| Formula | Symmetry | Method | Formation energy [eV/atom] |
|---|---|---|---|
| HfTiGeO6 | C2/c | ML-r2SCAN | -2.94 |
| C24H10Br2F8N4 | P-1 | ML-r2SCAN+rVV10 | -0.25 |